Output of a DFT surrogate for possibly hypothetical materials (not first-principles results):

Formula  Symmetry  System  Method  Remark  Result
YGeO3  Pnma, orthorhombic  -  ML-DFT (r2SCAN)  -  m_h* 1.53 m_e
ThGeO4  I41/amd  -  ML-r²SCAN, quasi-harmonic to first order  -  average linear CTE at 300 K (r2SCAN) 2.4 ×10⁻⁶ K⁻¹
Zr6FeAl2/GaN(000-1) metal-semiconductor junction  -  -  ML-DFT (r2SCAN)  -  energy per unit interface area -0.78 J/m²
Fe(110)/SrO(110)  -  -  ML-r²SCAN+rVV10  this method failed a lab check  work of separation (WoS) 1.71 J/m²
Mg3Cu6Sn3HgTe15  Pmn2_1, orthorhombic  N at the Te position  ML-r²SCAN with HSE06 band edges  further charges may be stable  E(0/1−) - E_VBM 0.04 eV
bcc Ta  -  isolated Cu solute atom  ML-DFT (r2SCAN)  -  solution energy relative to the elemental solute 0.69 eV
Y2Pd2Ge  C2/c  -  ML-DFT (r2SCAN)  -  plasma frequency ω_p 2.09 eV
BeV2O6  C2/c  -  ML-r²SCAN+U and HSE06  -  static relative permittivity 7.1
Cmc21 Ge2ON2(110) on Pnma GeS(001)  -  -  ML-r²SCAN+rVV10  this method failed a lab check  work of interfacial separation 0.92 J/m²
Gd2Cr3S12  P-1  -  ML-r²SCAN and r²SCAN+rVV10  -  high-frequency relative permittivity 9.9
Ba3Al2As4  Pnnm, orthorhombic  -  ML-DFT (r2SCAN)  -  m_e* 0.49 m_e
CsCa2In4As4P5  C2/c, monoclinic  -  ML-r²SCAN+rVV10  -  m_e* 0.33 m_e
Mg(10-10) contact to 1L WSi2N4  -  -  ML-r²SCAN+rVV10 with HSE06 band edges  this method failed a lab check  electron Schottky barrier 0.44 eV
AgCdGaTe3  Cm, monoclinic  -  ML-r²SCAN and r²SCAN+rVV10  -  static relative permittivity 12.1
amorphous Hf14Te78S8  -  -  ML-r²SCAN with HSE06's shift  a learned potential made the glass; this method failed a lab check  estimated Tauc gap 0.74 eV
HoPt4  Imma, orthorhombic  -  ML-DFT (r2SCAN)  -  shear modulus G 68 GPa